# Neural-network predictions for real and hypothetical materials (not simulated directly)

compound & space group & case & functional & result \\
\hline
AgGaI3Cl & P1 & - & ML-r2SCAN shifted to the HSE06 gap+SOC & E_onset (direct absorption, α = 1/μm) 3.45 eV \\
Au6Ru5La & Immm & - & ML-r2SCAN & ρ_0λ along the best axis 12.4 ×10⁻¹⁶ Ω m² \\
BaRuGa2Al & P4/mmm & - & ML-r2SCAN & optical absorption per unit volume of a small spherical particle in water between 400 and 700 nm 9.4 μm²/μm³ \\
NiCu3Zn & C2/m & - & ML-r2SCAN & absorptive part ε_2 of the interband dielectric function averaged from 800 to 2500 nm 27.7 \\
La21Ti3Cu7Sn4 & P2 & - & ML-r2SCAN & reflectivity at 550 nm 57.2 % \\
AgGeN3 & Cc, No. 9 & - & ML-r2SCAN+rVV10 & predicted spin-orbit-corrected direct band-gap energy 1.58 eV \\
Na10Cd2WO10 & P3, No. 143 & - & ML-r2SCAN & electronic band gap at the r2SCAN level without SOC 2.14 eV \\
Hf4As3 & I4/mmm, No. 139 & - & ML-r2SCAN & total DOS at the Fermi energy 0.532 per eV per atom \\
C6H6CaCl2N2O & Pc, No. 7 & - & ML-r2SCAN+rVV10 & magnetization M 0.000 μB per atom \\
CaTa6O12 & Imm2 & - & ML-r2SCAN & formation energy with SOC -2.94 eV atom⁻¹ \\
LaAlO3 & P21212 & (102) surface & ML-r2SCAN & mean in-plane tensile surface stress 0.81 N/m \\
C12H14P2O6Se & C2/c, No. 15 & - & ML-r2SCAN+rVV10 & m_e* along c 4.0 m_e \\
In3LiPa2Te6 & C2/m, No. 12 & - & ML-r2SCAN+rVV10 shifted to the HSE06 gap & refractive index at a wavelength of 589 nm 3.66 \\
Zn2Mn(PO4)2 & P-1, No. 2 & - & ML-r2SCAN+U & predicted direct gap E_g^dir 3.27 eV \\
Ga2SbN & C2, No. 5 & - & ML-r2SCAN+rVV10 & density 5.93 g/cm³ \\
Pb2Ti3O2N4 & R-3m & - & ML-r2SCAN & Young's modulus 109 GPa \\